Machine-learning estimates, not calculations

A La_Ge substitution next to substitutional Si on the Ge sublattice in alpha-quartz GeO2 (P3121) was studied in estimated HSE06, where its binding energy with the Fermi level at the host's own trapped hole's level equals 0.56 eV.